Estimated by a model fitted to DFT

## 4H-silicon carbide in P6_3mc, Cl_i–Mg_Si complex
surrogate HSE06 results
binding energy of the complex (Mg_Si[0] + Cl_i[+] → (Mg_Si–Cl_i)[+], > 0 is attractive): 1.4 eV